Calculated results with some random noise added

Task: estimate the approximate DFT-HSE06 result for Ca(Hf)–Ca(Hf) in monoclinic hafnia [P2_1/c] (remark: the host may rearrange around Ca_Hf–Ca_Hf(-1); the host may rearrange around Ca_Hf(0)).
Answer: association energy for (Ca(Hf)-Ca(Hf))′ from Ca(Hf)′ + Ca(Hf)× (energy cost of separating the pair) 1.17 eV